1. Cs2SiAs2 in Ibam: ML-r2SCAN+rVV10 average linear thermal expansion coefficient at room temperature 22.0 10⁻⁶/K
2. single-layer α-In2Se3 (tetrahedral In down) supported on Bi(01-12): ML-r2SCAN+rVV10 unrelaxed work of adhesion 0.28 J/m^2
3. Pb3PtMg3Ho2 in P-4m2: ML-DFT (r2SCAN) G-modulus 33.2 GPa
4. CuAg3S2 in I41/a: ML-r2SCANh estimated energy band gap 1.96 eV
5. La5CsC2Cl10 in P21/c: ML-DFT (r2SCAN) electronic part of the relative permittivity at the r²SCAN level 4.04
6. Ga2In3Co2Hf4 in Cmm2: ML-DFT (r2SCAN) plasma energy ħω_p 2.53 eV
7. junction between AgTaO3 and PbTiO3, (001) orientation, at the in-plane lattice constant of BaHf0.25Ti0.75O3: an ML model of a dielectric-dependent hybrid + spin-orbit coupling (remark: this method failed a lab check) conduction band offset Ec(PbTiO3) − Ec(AgTaO3) -0.32 eV
8. TaTiBaRbO6 in P3m1: ML-DFT (r2SCAN) hole effective mass mh* 2.63 m_0